Values estimated by a neural network for real and hypothetical materials (not first-principles results).

Compound & Symmetry & Case & Method & Remark & Ionization potential (IP) [eV] \\
\hline
monoclinic SiO$_{2}$ (20$\bar{1}$) & C2/c, no. 15 & - & ML-r²SCAN+rVV10 & - & 8.26 \\
tetragonal Sr$_{4}$CuAg$_{3}$Sb$_{4}$ (001) & I$\bar{4}$c2, no. 120 & - & ML-r²SCAN+rVV10 & - & 3.07 \\
triclinic Hf$_{3}$Sn$_{2}$S$_{8}$ (001) & P1, no. 1 & - & ML-r²SCAN & - & 5.44 \\
orthorhombic Rb$_{2}$BaPd$_{5}$S$_{6}$ (210) & Pnma, no. 62 & - & ML-r²SCAN & - & 4.24 \\
orthorhombic Rb$_{2}$SrF$_{4}$ (110) & Pbam, no. 55 & - & ML-r²SCAN+rVV10 & - & 6.04 \\
monoclinic NaTaWN$_{4}$ (10$\bar{1}$) & P2$_{1}$, no. 4 & - & ML-r²SCAN & - & 5.18 \\
monoclinic TaON (110) & C2/m, no. 12 & - & ML-r²SCAN & - & 6.63 \\
monoclinic Ho$_{2}$ZrO$_{5}$ (11$\bar{2}$) & C2/c, no. 15 & - & ML-r²SCAN & 4f levels left out & 6.27 \\
monoclinic Bi$_{2}$TeTiO$_{6}$ (001) & P2$_{1}$, no. 4 & - & ML-r²SCAN+U & - & 5.47 \\
In2SiTe & Pna21 & (120) surface & ML-r²SCAN+rVV10 & - & 4.90 \\
Mg3WN4 & Pmn21 & (122) surface & ML-r²SCAN & - & 4.91 \\
orthorhombic Ca$_{3}$Sn$_{2}$O$_{7}$ (100) & Cmc2$_{1}$, no. 36 & - & ML-r²SCAN & - & 4.89 \\
CuInAlO4 & Cmcm & (110) surface & ML-r²SCAN & - & 5.72 \\
orthorhombic SrLaAuSe$_{2}$S (100) & Cmcm, no. 63 & - & ML-r²SCAN+rVV10 & - & 4.73 \\
triclinic K$_{2}$Ba$_{3}$Nb$_{2}$Re$_{2}$O$_{13}$ (010) & P$\bar{1}$, no. 2 & - & ML-r²SCAN & - & 1.69 \\
NaBO3 & C2/c & (110) surface & ML-r²SCAN & - & 5.59 \\
K4Mg2TiNiAs4 & I222 & (123) surface & ML-r²SCAN & - & 2.43 \\
Ba2ThO4 & R-3m & (0001) surface & ML-r²SCAN & - & 3.70 \\
triclinic ScI$_{4}$ (100) & P$\bar{1}$, no. 2 & - & ML-r²SCAN & - & 6.51 \\
rhombohedral Er$_{7}$In$_{9}$O$_{24}$ (0001) & R$\bar{3}$, no. 148 & - & ML-r²SCAN & 4f levels left out & 5.98 \\
rhombohedral Ba$_{3}$La$_{4}$O$_{9}$ (02$\bar{2}$7) & R32, no. 155 & - & ML-r²SCAN & - & 3.65 \\
BGa4N5 & I-4 & (120) surface & ML-r²SCAN & - & 5.65 \\
tetragonal Cs$_{2}$PbCdO$_{4}$ (100) & I$\bar{4}$, no. 82 & - & ML-r²SCAN & - & 5.09 \\
cubic Y$_{2}$ZnO$_{4}$ (100) & Fd$\bar{3}$m, no. 227 & - & ML-r²SCAN & - & 5.10 \\
K4PdP2S8 & P-1 & (01-1) surface & ML-r²SCAN+rVV10 & - & 4.68 \\
MgHgSnS4 & Imma & (001) surface & ML-r²SCAN+rVV10 & - & 6.24 \\
hexagonal SrS$_{2}$ (0001) & P6$_{3}$/mmc, no. 194 & - & ML-r²SCAN+rVV10 & - & 5.95 \\
monoclinic Ac$_{2}$MgTiS$_{6}$ (001) & P2$_{1}$/c, no. 14 & - & ML-r²SCAN+rVV10 & - & 5.64 \\
orthorhombic AlBO$_{3}$ (210) & Pnma, no. 62 & - & ML-r²SCAN & - & 7.57 \\
orthorhombic YScSe$_{3}$ (311) & Fddd, no. 70 & - & ML-r²SCAN & - & 5.60 \\
monoclinic Li$_{2}$Sn(OH)$_{6}$·2H$_{2}$O (010) & P2$_{1}$/c, no. 14 & - & ML-r²SCAN+rVV10 & - & 6.40 \\
tetragonal CsPa$_{3}$O$_{2}$N$_{4}$ (001) & P4/mmm, no. 123 & - & ML-r²SCAN+rVV10 & - & 1.30 \\